# Machine-learning estimates for materials that may not exist (not calculations)

When β-Al0.5In0.5GaO3/β-In0.25Ga1.75O3 on β-Al1.25In0.5Ga0.25O3(001) is calculated with an ML model of a dielectric-dependent hybrid + SOC (remark: this method failed a lab check), the hole barrier from the first layer into the second is 0.20 eV. We ran ML-RPBE on the (010) surface plane of Li5SbO5 [C2/c] and found that its adsorption energy of CO by RPBE is -0.52 eV. We ran ML-r2SCAN on the (0001) surface of Hf10OsSb5 [R3m] and found that its work function is 3.46 eV. We ran ML-r²SCAN+U on the (100) surface of MnF3 [P42/mnm] and found that its ionization energy is 8.37 eV. When intermetallic LaWPt4 [Pbcn] is calculated with ML-r2SCAN, the formation energy is -0.74 eV per atom. When nitrogen replacing oxygen in NaPrSe2O8 [P-1] is calculated with ML-HSE06 (remark: further charges may be stable; 4f levels left out), the transition level above valence band (+1/0) is 2.95 eV. We ran ML-r2SCAN on intermetallic Cu2TiIn [Fm-3m] and found that its plasma frequency is 4.40 eV. When amorphous Al49Si29Fe22 oxide is calculated with ML-r²SCAN+rVV10 (remark: a learned potential made the glass), the density is 3.19 g/cm³. We ran ML-HSE06 + SOC on the Zn0.5625Mg0.4375S0.8125Te0.1875/Si0.1875Ge0.6875Sn0.125 heterojunction, (001) orientation, at the in-plane lattice constant of Ge0.9Sn0.1 (remark: this method failed a lab check) and found that its electron barrier from the first layer into the second is -0.25 eV. When a ScAl3(111)/Na3P(10-10) Schottky contact is calculated with ML-r²SCAN+rVV10 with HSE06 band edges (remark: this method failed a lab check), the electron barrier is 0.01 eV. When a-Ag–Sb–Se (6 at.% Ag, 29 at.% Sb and 65 at.% Se) is calculated with ML-r²SCAN+rVV10 (remark: a learned potential made the glass), the Young's modulus is 21.2 GPa. When the In0.375Al0.625P0.9375Sb0.0625/Ge0.96875Si0.03125 heterojunction, (001) orientation, at the in-plane lattice constant of Si0.5Ge0.5 is calculated with ML-HSE06 + SOC (remark: this method failed a lab check), the hole barrier from the first layer into the second is -1.07 eV. We ran ML-r2SCAN on V18Nb3Hf3C4N14 [P4/mmm] and found that its shear modulus is 180 GPa. We ran ML-r²SCAN+rVV10 with HSE06 band edges on Cu(111) on Zr-ended SrZrO3(010) (orthorhombic perovskite structure) and found that its electron barrier is 2.06 eV. We ran ML-HSE06 + SOC on Al0.3125Ga0.6875As0.6875P0.3125/In0.0625Al0.5Ga0.4375Sb on GaAs(110) (remark: this method failed a lab check) and found that its hole barrier from the first layer into the second is -1.28 eV. We ran ML-HSE06 on the zinc magnesium oxide Zn2MgO [R-3m] and found that its estimated band gap is 0.00 eV.